Within ML-r²SCAN+rVV10, melt-quenched amorphous La0.58Ga0.42O1.5 (remark: a learned potential made the glass) is found to have a Young's modulus (Y) of 82 GPa.

a-Zn$_{0.61}$B$_{0.33}$In$_{0.06}$O$_{1.2}$ was studied in ML-r²SCAN+rVV10 (remark: a learned potential made the glass), where its Young's modulus (Y) equals 81 GPa.

melt-quenched amorphous As26Sb34Te40 was studied in ML-r²SCAN+rVV10 (remark: a learned potential made the glass), where its Young's modulus (Y) equals 23.5 GPa.

Within ML-r²SCAN+rVV10, melt-quenched amorphous Hf0.85Mg0.15O1.85 (remark: a learned potential made the glass) is found to have a Young's modulus (Y) of 150 GPa.

Within ML-r²SCAN+rVV10, melt-quenched amorphous S73Sb20Te7 (remark: a learned potential made the glass) is found to have a Young's modulus (Y) of 15.9 GPa.

Within ML-r²SCAN+rVV10, amorphous Al70Hf30 oxynitride with 31% N (remark: a learned potential made the glass) is found to have a Young's modulus (Y) of 171 GPa.

Within ML-r²SCAN+rVV10, melt-quenched amorphous Mg0.49Si0.32B0.19O1.415 (remark: a learned potential made the glass) is found to have a Young's modulus (Y) of 90 GPa.

Within ML-r²SCAN+rVV10, amorphous Mg52Ga27Zn13As8 oxide (remark: a learned potential made the glass) is found to have a Young's modulus (Y) of 111 GPa.

melt-quenched amorphous Al0.8Ta0.2O1.7 was studied in ML-r²SCAN+rVV10 (remark: a learned potential made the glass), where its Young's modulus (Y) equals 146 GPa.

Within ML-r²SCAN+rVV10, melt-quenched amorphous 68.4MgO–31.6La2O3 (mol%) (remark: a learned potential made the glass) is found to have a Young's modulus (Y) of 93 GPa.

Within ML-r²SCAN+rVV10, amorphous Ge7Se65S28 (remark: a learned potential made the glass) is found to have a Young's modulus (Y) of 11.0 GPa.

amorphous C38H36Si26 at 2.401 g/cm³ was studied in ML-r²SCAN+rVV10 (remark: a learned potential made the glass), where its Young's modulus (Y) equals 196 GPa.

melt-quenched amorphous Ta0.49Al0.44Hf0.07O2.025 was studied in ML-r²SCAN+rVV10 (remark: a learned potential made the glass), where its Young's modulus (Y) equals 112 GPa.

Within ML-r²SCAN+rVV10, melt-quenched amorphous Si0.67P0.18B0.15O2.015 (remark: a learned potential made the glass) is found to have a Young's modulus (Y) of 55 GPa.

Within ML-r²SCAN+rVV10, amorphous W79Ba21 oxide (remark: a learned potential made the glass) is found to have a Young's modulus (Y) of 33.7 GPa.

melt-quenched amorphous Mg0.49Si0.45B0.06OxNy (N/(N+O) = 0.15) was studied in ML-r²SCAN+rVV10 (remark: a learned potential made the glass), where its Young's modulus (Y) equals 111 GPa.

melt-quenched amorphous C13H6Si22Y59 (2.579 g/cm3) was studied in ML-r²SCAN+rVV10 (remark: a learned potential made the glass), where its Young's modulus (Y) equals 82 GPa.

amorphous Sc34Na32Fe18Si16 oxide was studied in ML-r²SCAN+rVV10 (remark: a learned potential made the glass), where its Young's modulus (Y) equals 76 GPa.

Within ML-r²SCAN+rVV10, melt-quenched amorphous Al0.59Si0.23Hf0.18O1.705 (remark: a learned potential made the glass) is found to have a Young's modulus (Y) of 128 GPa.

melt-quenched amorphous Si11Ta33Te56 was studied in ML-r²SCAN+rVV10 (remark: a learned potential made the glass), where its Young's modulus (Y) equals 38.5 GPa.

Within ML-r²SCAN, a-B10Hf76Ta14 (remark: a learned potential made the glass; the modulus is about 15% above a fully relaxed glass's) is found to have a Young's modulus (Y) of 101 GPa.

amorphous Si53Y42Ca5 oxynitride with 20% N was studied in ML-r²SCAN+rVV10 (remark: a learned potential made the glass), where its Young's modulus (Y) equals 106 GPa.

melt-quenched amorphous P0.39Al0.33Si0.28O2.03 was studied in ML-r²SCAN+rVV10 (remark: a learned potential made the glass), where its Young's modulus (Y) equals 65 GPa.

Within ML-r²SCAN+rVV10, melt-quenched amorphous Ge14Se18Si68 (remark: a learned potential made the glass) is found to have a Young's modulus (Y) of 78 GPa.